Properties predicted by machine learning for materials that may not exist (not first-principles results).

Q: What does ML-r²SCAN+rVV10 give for Cu2WS4(001) on a TaNi2(110) substrate (remark: this method failed a lab check)?
A: The work of separation is 1.65 J m⁻².

Q: What does ML-r²SCAN+rVV10 give for SrTl(110) on a tetragonal BaTiO3(100) substrate (remark: this method failed a lab check)?
A: The work of separation is 1.77 J m⁻².

Q: What does ML-r²SCAN+rVV10 give for CoSn(0001) on a BaZrN2(001) substrate (remark: this method failed a lab check)?
A: The work of separation is 1.19 J m⁻².

Q: What does ML-r²SCAN+rVV10 give for Ti2GaN(0001) on an As2Te3(001) substrate (remark: this method failed a lab check)?
A: The work of separation is 3.42 J m⁻².